Neural-network predictions for real and hypothetical materials (not calculations)

Compound	Symmetry	Theory	Band gap E$_{g}$ neglecting spin-orbit coupling (r2SCAN) [eV]
ClFGaNSn	P$\bar{1}$	ML-DFT-r2SCAN	2.68
KGaThI6	P-31c	ML-DFT-r2SCAN	2.77